compound  functional  remark  result
MgS0.375Se0.625/In0.6875Ga0.3125As0.5P0.5 on InP(001)  ML-HSE06 with spin–orbit coupling  this method failed a lab check  Ec(In0.6875Ga0.3125As0.5P0.5) - Ec(MgS0.375Se0.625) -0.97 eV
In0.5Ga0.5P/Al0.3125Ga0.6875As on In0.375Al0.625As(001)  ML-HSE06 with spin–orbit coupling  this method failed a lab check  Ec(Al0.3125Ga0.6875As) - Ec(In0.5Ga0.5P) 0.01 eV
SiGe (Ge fraction 0.5)/Si0.125Ge0.75Sn0.125 heterostructure on In0.25Ga0.75As(001)  ML-HSE06 with spin–orbit coupling  this method failed a lab check  Ec(Si0.125Ge0.75Sn0.125) - Ec(Si0.5Ge0.5) 0.29 eV
InAlAs (In fraction 0.875)/GaAsSb (Sb fraction 0.5) heterostructure on Al0.5625Ga0.4375Sb(001)  ML-HSE06 with spin–orbit coupling  this method failed a lab check  Ec(GaAs0.5Sb0.5) - Ec(In0.875Al0.125As) 0.27 eV
ZnMgTe (Zn fraction 0.8125)/ZnSeTe (Te fraction 0.9375) heterostructure on InP(001)  ML-HSE06 with spin–orbit coupling  this method failed a lab check  Ec(ZnSe0.0625Te0.9375) - Ec(Zn0.8125Mg0.1875Te) -0.03 eV
GaN/CdZnO (Cd fraction 0.125) heterostructure on In0.0625Ga0.9375N(0001)  ML-HSE06 with spin–orbit coupling  this method failed a lab check  Ec(Cd0.125Zn0.875O) - Ec(GaN) -0.67 eV
InAlAs (In fraction 0.4375)/In0.375Ga0.625As0.625P0.375 heterostructure on In0.625Al0.375As(001)  ML-HSE06 with spin–orbit coupling  this method failed a lab check  Ec(In0.375Ga0.625As0.625P0.375) - Ec(In0.4375Al0.5625As) -0.40 eV
HgMgTe (Hg fraction 0.5625)/CdSTe (Te fraction 0.6875) heterostructure on Hg0.625Mg0.375Te(001)  ML-HSE06 with spin–orbit coupling  this method failed a lab check  Ec(CdS0.3125Te0.6875) - Ec(Hg0.5625Mg0.4375Te) -0.01 eV
SiGe (Ge fraction 0.125)/SiGe (Ge fraction 0.65625) heterostructure on Si0.75Ge0.25(001)  ML-HSE06 with spin–orbit coupling  this method failed a lab check  Ec(Si0.34375Ge0.65625) - Ec(Si0.875Ge0.125) 0.29 eV
InGaP (In fraction 0.0625)/Al0.625Ga0.375As0.5625P0.4375 heterostructure on In0.875Al0.125As(001)  ML-HSE06 with spin–orbit coupling  this method failed a lab check  Ec(Al0.625Ga0.375As0.5625P0.4375) - Ec(In0.0625Ga0.9375P) 0.21 eV
InAs/In0.4375Al0.5Ga0.0625As heterostructure on InP(001)  ML-HSE06 with spin–orbit coupling  this method failed a lab check  Ec(In0.4375Al0.5Ga0.0625As) - Ec(InAs) 0.69 eV
In0.375Al0.25Ga0.375Sb/InP heterostructure on GaAs(110)  ML-HSE06 with spin–orbit coupling  this method failed a lab check  Ec(InP) - Ec(In0.375Al0.25Ga0.375Sb) 0.10 eV